Estimated by a model fitted to DFT

According to ML-estimated r2SCAN+rVV10, cubic HfW2 (111) on top of trigonal Co2AlSi2 (0001) has a work of separation of 4.45 J/m2.

At the ML-estimated r2SCAN+rVV10 level, P21/m TiS3(001) on Pnma Sr3GeO(010) shows a work of separation of 0.94 J/m2.

At the ML-estimated r2SCAN+rVV10 level, Ta (110) in contact with X1 oxyorthosilicate-structured La2SiO5 (100) (remark: this method failed a lab check: a work of adhesion's change between two substrates) shows a work of separation of 1.53 J/m2.

According to ML-estimated r2SCAN+rVV10, orthorhombic ZrSi (010) on top of cubic YB12 (111) has a work of separation of 4.03 J/m2.

According to ML-estimated r2SCAN+rVV10, I-42d AgAlS2(110) on I-42d MgSiAs2(110) has a work of separation of 1.34 J/m2.

At the ML-estimated r2SCAN+rVV10 level, tetragonal Y2Ge2O7 (100) on top of orthorhombic SrZnO2 (101) shows a work of separation of 1.34 J/m2.

At the ML-estimated r2SCAN+rVV10 level, Fm-3m Co2MnSi(110) on P63/mmc Os(10-10) shows a work of separation of 4.85 J/m2.

According to ML-estimated r2SCAN+rVV10, P-6m2 ZrTe(11-20) on R-3 BaSnF6(11-20) (remark: this method failed a lab check: work of separation) has a work of separation of 1.06 J/m2.

At the ML-estimated r2SCAN+rVV10 level, cubic FeCo (110) on top of tetragonal ZnSnP2 (110) (remark: this method failed a lab check: work of separation) shows a work of separation of 2.71 J/m2.

According to ML-estimated r2SCAN+rVV10, I4/mcm Hf2Ge(211) on P-3m1 SrMg2N2(0001) (remark: this method failed a lab check: work of separation) has a work of separation of 1.62 J/m2.

At the ML-estimated r2SCAN+rVV10 level, Fm-3m Ir2P(100) on Pm-3m CsAu(100) (remark: this method failed a lab check: work of separation) shows a work of separation of 1.55 J/m2.

At the ML-estimated r2SCAN+rVV10 level, Pm-3m CoAl(100) on Pnma IrGe(011) shows a work of separation of 4.14 J/m2.

At the ML-estimated r2SCAN+rVV10 level, tetragonal Ta2Ni (101) on top of fcc Co (111) shows a work of separation of 4.56 J/m2.

According to ML-estimated r2SCAN+rVV10, β-Mo2N (100) on top of MoSi2-type TaNi2 (110) has a work of separation of 4.19 J/m2.

At the ML-estimated r2SCAN+rVV10 level, Co (0001) in contact with Fe2P-structured Pd2Si (11−21) (remark: this method has passed no lab check, and failed one on pairs that react) shows a work of separation of 3.41 J/m2.

According to ML-estimated r2SCAN+rVV10, Cmcm NbB(010) on Pmmn Ag3Sn(001) has a work of separation of 3.22 J/m2.

According to ML-estimated r2SCAN+rVV10, trigonal PtSe2 (0001) on top of rhombohedral Ba3As2O8 (0001) (remark: this method failed a lab check: work of separation) has a work of separation of 0.28 J/m2.

At the ML-estimated r2SCAN+rVV10 level, orthorhombic Zr3AlN (001) on top of PuBr3-type DyCl3 (010) (remark: this method failed a lab check: work of separation) shows a work of separation of 1.39 J/m2.

At the ML-estimated r2SCAN+rVV10 level, fcc Rh (110) on top of hexagonal Zr5Si3 (10-10) shows a work of separation of 5.21 J/m2.

According to ML-estimated r2SCAN+rVV10, tetragonal Nb3B2 (110) on top of orthorhombic BiF3 (010) (remark: this method failed a lab check: work of separation) has a work of separation of 2.03 J/m2.

According to ML-estimated r2SCAN+rVV10, cubic DyH2 (111) on top of A15 Nb3Te (111) has a work of separation of 2.24 J/m2.

According to ML-estimated r2SCAN+rVV10, Pm-3n Nb3Au(100) on Pm-3m YMg(100) has a work of separation of 3.07 J/m2.